# ML estimates for materials that may not exist

crystal  space group  method  bulk modulus K [GPa]
Ag3Au2Cu2  Immm, #71  ML-DFT (r2SCAN)  127
VInO2  Pnma, #62  ML-r2SCAN+rVV10  124
LiBrO3  P63  ML-r2SCAN+U  33.5
ZrMn7Co16Al8  P4212, #90  ML-DFT (r2SCAN)  182
Ba2Si3O8  P21/c  ML-r2SCAN+rVV10  68
Cd2CrZrO6  P21/c, #14  ML-r2SCAN+U  195
V3Cr2Ga  P-3m1  ML-DFT (r2SCAN)  126
SrZn3Ga  I4mm, #107  ML-DFT (r2SCAN)  57
Ta3Nb2Pt  P4/mmm  ML-DFT (r2SCAN)  214
CsK3Mg4F12  Cmcm, #63  ML-r2SCAN+rVV10  68
Y2NiS  Cmcm, #63  ML-DFT (r2SCAN)  87
Cs7Ag2As3  P2/m, #10  ML-r2SCAN+rVV10  16.3